Estimated by a model fitted to DFT

I-42m Cu2HgSiTe4(001) on Pnnm RuP2(101) / ML-estimated r²SCAN+rVV10 / work of separation: 1.2 J/m²
tetragonal Co₂B(101)/tetragonal VNi₃(101) interface / ML-estimated r²SCAN+rVV10 / work of separation: 5.7 J/m²
Mo₂B(101) (CuAl2 type)–Ca(001) interface / ML-estimated r²SCAN+rVV10 (remark: this method has passed no lab check, and failed one on pairs that react) / work of separation: 2.2 J/m²
CaCu5-type YCo₅(112̄1)/hexagonal BaAgP(101̄0) interface / ML-estimated r²SCAN+rVV10 (remark: this method failed a lab check: work of separation) / work of separation: 1.7 J/m²
cubic TaN(100)/ferroelectric orthorhombic HfO₂(100) interface / ML-estimated r²SCAN+rVV10 (remark: this method failed a lab check: work of separation) / work of separation: 2.3 J/m²
I4/mmm TiGa3(001) on P-4m2 InGaSb2(100) [zincblende (110)] / ML-estimated r²SCAN+rVV10 (remark: this method failed a lab check: work of separation) / work of separation: 1.5 J/m²
P-3m1 SrMg2Bi2(0001) on R-3 MgPSe3(0001) / ML-estimated r²SCAN+rVV10 / work of separation: 0.3 J/m²
cubic Mg₂Ge(110)/orthorhombic CaSO₄(001) interface / ML-estimated r²SCAN+rVV10 / work of separation: 0.4 J/m²
C-terminated Ti₃AlC(111) (antiperovskite type)–Tl(0001) interface / ML-estimated r²SCAN+rVV10 (remark: this method has passed no lab check, and failed one on pairs that react) / work of separation: 1.7 J/m²
P63/mmc InSe(0001) on P42/nmc ZrO2(100) / ML-estimated r²SCAN+rVV10 / work of separation: 0.5 J/m²
cubic YNiBi(100)/NaCl-type NaI(100) interface / ML-estimated r²SCAN+rVV10 / work of separation: 0.9 J/m²
tetragonal Ta₄N₅(001)/cubic TaC(100) interface / ML-estimated r²SCAN+rVV10 / work of separation: 2.3 J/m²